About these data: all values are estimated by a machine-learned model of the named method and are neither calculated nor measured. Some random noise has been added.

Question: For a single silicon atom replacing Ge at an interface site in the nickel diarsenide (relaxed from COD 9012572)/germanium(100) stack (remark: an idealized interface), what is the segregation energy (best interface site versus semiconductor bulk, negative values favour pile-up) in ML-r2SCAN? Answer: -0.2 eV.
Property: total binding energy (fully separated minus clustered, neutral charge states throughout); system: the vacancy-centred InZn3V cluster in diamond-cubic Ge (Fd-3m); ML-HSE06 value: 4.0 eV.
The short answer is that the ML-HSE06 pairing energy for neutral pair from neutral constituents (isolated defects minus complex) for a Si substitutional on Zn neighboring a Cr interstitial in zinc-blende ZnS is 1.8 eV.
The value we adopt for the ML-r2SCAN minimum segregation energy (interface minus semiconductor interior, at the most favourable site) of the lithium interstitial at the interface of silicon(100) with an overlayer of nickel germanide (remark: an idealized interface) is -0.6 eV.
When Al$_\text{Ge}$-Na$_\text{i}$ in zinc-blende SiGe (an ordered alloy) is treated with ML-HSE06, the E$_{b}$ for neutral defects (> 0 is attractive) is 1.5 eV.
Checked the ML-HSE06 interstitial trapping energy for the platinum interstitial trapped by a monovacancy with two Sn substituted in its first shell in elemental silicon (remark: all defects neutral) and got 3.68 eV.
In the ML-r2SCAN description of an interstitial oxygen atom at the interface between titanium and SiGe(100) (remark: an idealized interface), the interfacial segregation energy is -2.1 eV.
Question: For osmium(0001) on rutile-type titanium dioxide (100) with 5.9e14 atoms/cm² of fluorine where the two meet (remark: not checked against measurements), what is the relaxed work of separation (impurity left on the energetically preferred surface) in ML-r2SCAN? Answer: 1.6 J m-2.
The ML-r2SCAN+rVV10 prediction for the impurity-modified work of separation of the ruthenium aluminide (110)/Y-terminated yttrium diboride (11-21) stack with zirconium at 12.5 atoms per nm² between the layers (remark: this method has passed no lab check, and failed one on pairs that react) is 2.6 J m-2.
Applied to the niobium(110)/niobium pentoxide (111) stack with oxygen at a dose of 1.4e15 cm^-2 between the layers (remark: this method failed a lab check: a work of adhesion's change between two substrates), ML-r2SCAN+rVV10 gives the work of separation (relaxed, with the impurity staying on whichever surface gives the lower energy) as 1.4 J m-2.
